Machine-learning estimates, not calculations

ML-r2SCAN run on 4H-SiC, vacancy-mediated Ru_Si (V_Si partner) in charge state 0 finished: kinetic barrier to long-range diffusion = 4.69 eV
estimated r2SCAN run on ZnS (F-43m), Ta migration by the interstitial mechanism, zinc-blende, charge +4 finished: migration enthalpy = 1.5 eV